Calculated results with some random noise added

compound; space group; system; functional; remark; result
C; -; Ge_int in the +2 charge state, diamond-cubic; approximate r2SCAN; -; activation energy for migration (in all three dimensions) 5.22 eV
rutile TiO2; P42/mnm; complex of an Al_Ti substitution and niobium replacing a titanium atom; approximate HSE06; sensitive to the host's soft mode; complex binding energy for total charge -1 0.27 eV
baddeleyite-type HfO2; -; Sn at a site normally held by Hf in the first coordination shell of a single Mg atom replacing Hf; approximate HSE06; "the host may rearrange around Mg_Hf–Sn_Hf(+1); a lower state of Mg_Hf–Sn_Hf(+1) may be missing"; +1/0 charge-state transition energy above the VBM 0.04 eV
alpha-Al2O3; -; complex of an Y_Al substitution and Zr in place of one Al atom; approximate HSE06; -; +1/0 level, VBM-referenced 5.79 eV